Estimates, from a fitted model

For each compound: ML-estimated formation energy [eV/atom]; ML-estimated modulus of compression [GPa]; ML-estimated coefficient of thermal conductivity [W/(cm K)]; ML-estimated volume per atom [Å³/atom]; ML-estimated fusion temperature [kelvin]
Sb3Se4 -0.25 30 0.0093 27.5 851
CdAlSnO4F -2.42 130 0.0390 12.12 1774
Tl(NaTe)2 (I4/mmm, No. 139) -0.70 19 0.0061 31.7 819
MgH6SeO7 -1.32 36 0.0157 9.52 634
Eu4CdSn4O15 -2.63 180 0.0327 13.00 1925
Sb2As3O12 -1.46 56 0.092 13.90 1323
Ta3In -0.03 180 0.122 18.58 2138
LaCa4Al3O10 -3.46 120 0.0198 13.11 1953
CdGe2 0.08 60 0.206 21.8 633
AuC 0.56 80 0.188 15.74 1119
Ho2Te3 -1.56 44 0.0136 32.6 1831
O10Ta7 -2.57 190 0.066 12.37 2347
Al2GeO5 -2.93 160 0.085 10.66 1983
Sr4Fe3H15 -0.46 48 0.0312 11.08 1149
SrTaO2 -2.40 170 0.088 13.08 2202
Ga3Mo -0.19 120 0.0455 16.10 1339